Output of a DFT surrogate

Calculations on TaRhPd (I4mm) with ML-r²SCAN yield a magnetic moment of 0.000 Bohr magnetons per atom.
Calculations on PuSn₃Se₂Br₆F₂ (P1̄) with ML-r²SCAN+rVV10 yield a predicted smallest direct band-gap energy Eg,dir of 0.48 eV.
With ML-r²SCAN shifted to the HSE06 gap, we obtain for Rb2Sr3Sb3WCl3O10 (Cmcm) a birefringence at a wavelength of 589 nm of 0.071.
With ML-r²SCAN, we obtain for Ni₉AsW₂ (P4/mmm) an elastic tensor component C13 of 184 GPa.